Machine-learning estimates for real and hypothetical materials (not simulated directly)

Co(SbF4)F(100) surface (C2/c) was studied in ML-r2SCAN+U, where its tensile surface stress τ averaged over in-plane directions equals 0.30 N/m. Within ML-r²SCAN, NaCs2PdF5(100) surface (P4/mbm) is found to have a tensile surface stress τ averaged over in-plane directions of 0.16 N/m. Within ML-r2SCAN+rVV10, CsTbSe2(10-11) surface (R-3m) is found to have a tensile surface stress τ averaged over in-plane directions of 0.34 N/m. SrLi4Mg2Nb2O10(2-11) surface (P1) was studied in ML-r²SCAN, where its tensile surface stress τ averaged over in-plane directions equals 0.80 N/m. Hg5Te4Se(10-11) surface (R3m) was studied in ML-r2SCAN+rVV10, where its tensile surface stress τ averaged over in-plane directions equals 0.25 N/m. titanium digermanide(001) surface (Cmcm) was studied in ML-r²SCAN, where its tensile surface stress τ averaged over in-plane directions equals 2.62 N/m. Within ML-r²SCAN, U2GaSr8(113) surface (P4/mmm) is found to have a tensile surface stress τ averaged over in-plane directions of 0.29 N/m. Within ML-r²SCAN, YPd2N2C(101) surface (I4/mmm) is found to have a tensile surface stress τ averaged over in-plane directions of 0.66 N/m. Within ML-r²SCAN, Sc4SiO3(101) surface (I4/mmm) is found to have a tensile surface stress τ averaged over in-plane directions of 0.89 N/m. Ca2UO2(VO4)2(012) surface (P-1) was studied in ML-r²SCAN, where its tensile surface stress τ averaged over in-plane directions equals 0.70 N/m. The (100) surface of YNiP4 (Pbam) was studied in ML-r²SCAN, where its tensile surface stress τ averaged over in-plane directions equals 0.89 N/m. Within ML-r2SCAN+rVV10, Ba2CS4(10-1) surface (P21/c) is found to have a tensile surface stress τ averaged over in-plane directions of 0.23 N/m. Within ML-r²SCAN, a (010) slab of cuspidine (Ca4Si2O7F2) is found to have a tensile surface stress τ averaged over in-plane directions of 0.20 N/m. Within ML-r²SCAN, W4CoSi(310) surface (P4/mcc) is found to have a tensile surface stress τ averaged over in-plane directions of 3.57 N/m. Within ML-r2SCAN+rVV10, gallium antimonide(10-10) surface (P63mc) is found to have a tensile surface stress τ averaged over in-plane directions of 0.37 N/m. Within ML-r²SCAN, the (10-11) surface of LaBiO3 (R-3c) is found to have a tensile surface stress τ averaged over in-plane directions of 0.63 N/m. rubidium tetraselenotungstate(001) surface (Pnma) was studied in ML-r2SCAN+rVV10, where its tensile surface stress τ averaged over in-plane directions equals 0.11 N/m. Within ML-r²SCAN, Nb4HP(101) surface (P4/mcc) is found to have a tensile surface stress τ averaged over in-plane directions of 2.33 N/m. CoGa4(121) surface (I4/m) was studied in ML-r²SCAN, where its tensile surface stress τ averaged over in-plane directions equals 1.56 N/m. BaCa3Al8Ni16(10-10) surface (P-6) was studied in ML-r²SCAN, where its tensile surface stress τ averaged over in-plane directions equals 1.17 N/m. Within ML-r²SCAN, YLa2Ge2(001) surface (I4/mmm) is found to have a tensile surface stress τ averaged over in-plane directions of 1.15 N/m. Within ML-r²SCAN, the (001) surface of Hf3TiBi2 (Immm) is found to have a tensile surface stress τ averaged over in-plane directions of 0.48 N/m. HoAlSe3(010) surface (Cc) was studied in ML-r2SCAN+rVV10, where its tensile surface stress τ averaged over in-plane directions equals 0.25 N/m. Within ML-r²SCAN, a (100) slab of W3S7(VS4) (P212121) is found to have a tensile surface stress τ averaged over in-plane directions of 0.16 N/m. Within ML-r²SCAN, YZn2O5(01-1) surface (P-1) is found to have a tensile surface stress τ averaged over in-plane directions of 0.74 N/m. The (0001) surface of Ba3In2Ga3 (P63/mmc) was studied in ML-r²SCAN, where its tensile surface stress τ averaged over in-plane directions equals 0.42 N/m. Mg10VO12(201) surface (C2) was studied in ML-r2SCAN+U, where its tensile surface stress τ averaged over in-plane directions equals 2.22 N/m. V5B6(021) surface (Cmmm) was studied in ML-r²SCAN, where its tensile surface stress τ averaged over in-plane directions equals 3.32 N/m. Within ML-r²SCAN, Mg3Pd2Si3(010) surface (Cmcm) is found to have a tensile surface stress τ averaged over in-plane directions of 0.46 N/m. tantalum dioxide(20-1) surface (C2/m) was studied in ML-r²SCAN, where its tensile surface stress τ averaged over in-plane directions equals 0.80 N/m. Within ML-r²SCAN, YCo4La(10-11) surface (P6/mmm) is found to have a tensile surface stress τ averaged over in-plane directions of 1.31 N/m. CeNCl(001) surface (P4/nmm) was studied in ML-r²SCAN, where its tensile surface stress τ averaged over in-plane directions equals 1.06 N/m.